Estimated by a model fitted to DFT

With ML-r2SCAN+rVV10, we obtain for cubic CeO₂(110) covered by γ-Ni(110) (remark: this method failed a lab check: work of separation) an interface separation energy of 1.7 J/m².
With ML-r2SCAN+rVV10, we obtain for hexagonal Ta₂AlC(0001) covered by orthorhombic Ru₂Si(100) an interface separation energy of 5.9 J/m².
Calculations on P42/mnm CrO2(100) on Pm-3m TmTl(110) with ML-r2SCAN+rVV10 yield an interface separation energy of 3.6 J/m².
Calculations on the AgMg(110)–N-terminated Ti₃AlN(001) interface with ML-r2SCAN+rVV10 (remark: this method has passed no lab check, and failed one on pairs that react) yield a work of interfacial separation per unit area of 1.9 J/m².